Surrogate-model predictions

compound	symmetry	system	theory	result
diamond cubic Si	Fd-3m	Sb on Si's site next to interstitial Na	ML-estimated HSE06	pair binding energy (Sb<sub>Si</sub><sup>•</sup> + Na<sub>i</sub><sup>•</sup> + 2 e⁻ → (Sb<sub>Si</sub>–Na<sub>i</sub>)<sup>×</sup>, energy released on pairing) -0.05 eV
low quartz (silica)	-	Cu-Mg pair (Cu<sub>Si</sub>–Mg<sub>Si</sub>)	ML-HSE06	pair binding energy (neutral defects, energy released on pairing) 2.82 eV
germanium	-	Si-Be pair (Si<sub>Ge</sub>–Be<sub>i</sub>)	estimated HSE06	pair binding energy (Si<sub>Ge</sub><sup>×</sup> + Be<sub>i</sub><sup>×</sup> → (Si<sub>Ge</sub>–Be<sub>i</sub>)<sup>×</sup>, energy released on pairing) 0.26 eV
4H-SiC	P63mc	B on Si's site next to F on C's site	estimated HSE06	pair binding energy (B<sub>Si</sub>′ + F<sub>C</sub><sup>•••</sup> → (B<sub>Si</sub>–F<sub>C</sub>)<sup>••</sup>, energy released on pairing) 3.14 eV
gallium arsenide	-	Al-K pair (Al<sub>Ga</sub>–K<sub>i</sub>)	ML-predicted HSE06	pair binding energy (Al<sub>Ga</sub><sup>×</sup> + K<sub>i</sub><sup>•</sup> → (Al<sub>Ga</sub>–K<sub>i</sub>)<sup>•</sup>, energy released on pairing) 0.02 eV
gallium nitride	-	Mn-Mn pair (Mn<sub>Ga</sub>–Mn<sub>Ga</sub>)	surrogate HSE06	pair binding energy (Mn<sub>Ga</sub><sup>×</sup> + Mn<sub>Ga</sub><sup>×</sup> → (Mn<sub>Ga</sub>–Mn<sub>Ga</sub>)<sup>×</sup>, energy released on pairing) 0.56 eV
monoclinic hafnium oxide	#14	B-Nb pair (B<sub>Hf</sub>–Nb<sub>Hf</sub>)	surrogate HSE06	pair binding energy (E<sub>F</sub> at the CBM, energy released on pairing) -0.22 eV
beta-silicon nitride	-	H-K pair (H<sub>i</sub>–K<sub>i</sub>)	ML-predicted HSE06	pair binding energy (H<sub>i</sub>′ + K<sub>i</sub><sup>•</sup> → (H<sub>i</sub>–K<sub>i</sub>)<sup>×</sup>, energy released on pairing) 1.24 eV
c-indium oxide	-	Ta-Fe pair (Ta<sub>In</sub>–Fe<sub>i</sub>)	surrogate HSE06	pair binding energy (neutral defects, energy released on pairing) 0.05 eV
HZO	#7	Mn-O pair (Mn<sub>i</sub>–O<sub>i</sub>), chemically ordered alloy	ML-estimated HSE06	pair binding energy (Mn<sub>i</sub><sup>•••</sup> + O<sub>i</sub>′′ → (Mn<sub>i</sub>–O<sub>i</sub>)<sup>•</sup>, energy released on pairing) 1.74 eV